Predictions of a model fitted to DFT for possibly hypothetical materials (not simulated directly):

crystal, symmetry, method, coefficient α of the linear-in-k spin splitting in the conduction band [eV Å]
MgCrCu2S4, No. 10, ML-r²SCAN + spin-orbit coupling, 0.0000
Al(SO3)(OH), P-1, ML-r²SCAN + spin-orbit coupling, 0.0000
MgZnBeO3, No. 9, ML-r²SCAN + spin-orbit coupling, 0.0412
FrCs4Sn2Pd2Cl17, No. 5, ML-r²SCAN + spin-orbit coupling, 0.0597